# ML estimates for materials that may not exist (not first-principles results)

According to an ML model of a dielectric-dependent hybrid with spin–orbit coupling, the junction between β-Al$_{0.75}$In$_{0.5}$Ga$_{0.75}$O$_{3}$ and β-(Al$_{0.25}$Ga$_{0.75}$)$_{2}$O$_{3}$, ($\bar{2}$01) orientation, at the in-plane lattice constant of β-AlGaO$_{3}$ (remark: this method failed a lab check) has a conduction band discontinuity ΔE$_{c}$ (positive if higher in β-Al$_{0.5}$Ga$_{1.5}$O$_{3}$) of 0.27 eV.

At the ML-r²SCAN+rVV10 level, amorphous tin barium indium oxide (Sn$_{0.51}$Ba$_{0.3}$In$_{0.19}$O$_{1.605}$) (remark: a learned potential made the glass) shows an elastic modulus (E) of 78 GPa.